Surrogate-model predictions for possibly hypothetical materials (not calculations):

Calculations on CaSr8 (C2/m, No. 12) with ML-r2SCAN yield an elastic constant C13 of 7 GPa.
With ML-r²SCAN+U, we obtain for O3VZn (Cmcm, No. 63) an elastic constant C13 of 98 GPa.
With ML-r2SCAN, we obtain for Li7Mg20N7S36Zr (P63/m, No. 176) an elastic constant C13 of 35 GPa.
Calculations on Ag3AlIn3PtSc16 (P4/mmm, No. 123) with ML-r2SCAN yield an elastic constant C13 of 52 GPa.
Calculations on Mg2BeNiS4 (P321) with ML-r²SCAN+U yield an elastic constant C13 of 48 GPa.
With ML-r2SCAN, we obtain for BeS2Zn (Pna21, No. 33) an elastic constant C13 of 46 GPa.
With ML-r²SCAN+rVV10, we obtain for Cu3ScTe4 (P-4m2, No. 115) an elastic constant C13 of 42 GPa.
Calculations on Al2La3Mg3Sb4 (Cmcm, No. 63) with ML-r2SCAN yield an elastic constant C13 of 35 GPa.
With ML-r²SCAN+rVV10, we obtain for Ca4K3RbSb4 (I422, No. 97) an elastic constant C13 of 11 GPa.
Calculations on MoPdScZnZr (P1, No. 1) with ML-r2SCAN yield an elastic constant C13 of 95 GPa.
Calculations on Au4ScSr3 (P4/mmm, No. 123) with ML-r2SCAN yield an elastic constant C13 of 40 GPa.
With ML-r2SCAN, we obtain for Cu4Mg3Sc (P4/mmm, No. 123) an elastic constant C13 of 62 GPa.
Calculations on Ge3O3Sn5Te7 (Fmmm, No. 69) with ML-r²SCAN+rVV10 yield an elastic constant C13 of 23 GPa.
Calculations on RuY3Zn2 (P4/mmm, No. 123) with ML-r2SCAN yield an elastic constant C13 of 53 GPa.
With ML-r2SCAN, we obtain for Na6SeF12 (R-3) an elastic constant C13 of 26 GPa.
With ML-r²SCAN+rVV10, we obtain for AgAlSSe (Cc, No. 9) an elastic constant C13 of 54 GPa.